ML estimates for materials that may not exist (not first-principles results):

We ran ML-r2SCAN+rVV10 on amorphous Fe oxynitride with 10% N (remark: a learned potential made the glass) and found that its Young's modulus of elasticity is 106 GPa.

When C12H16N4O6S [P21] is calculated with ML-r2SCAN+rVV10, the electron effective mass is 9.1 m_e.

When Sn7GeTePt8Se7 [P213] is calculated with an ML model of an optimally tuned hybrid with spin-orbit coupling, the estimated VBM–CBM gap is 0.52 eV.

We ran ML-r2SCAN+rVV10 on amorphous N44Fe56 at 2.738 g/cm³ (remark: a learned potential made the glass) and found that its Young's modulus of elasticity is 227 GPa.

When orthorhombic Ca₄GeP₄ [Cmcm, No. 63] is calculated with ML-r2SCAN+rVV10, the electron effective mass is 0.45 m_e.

We ran ML-HSE06 with spin–orbit coupling on the GaSb/Hg₀.₀₆₂₅Zn₀.₈₁₂₅Mg₀.₁₂₅Te interface, coherently strained to (001)-oriented GaSb (remark: this method failed a lab check) and found that its valence band discontinuity ΔEv (positive if higher in GaSb) is 0.75 eV.

We ran ML-PBEsol on Li2Hf4C3Bi3 [P-3m1] and found that its electrical resistivity at 300 K is 16.4 uOhm cm.

We ran ML-HSE06 on the (112) surface of CsNbTeO6 [P4122] (from the bulk band edges) and found that its ionization potential (IP) is 7.86 eV.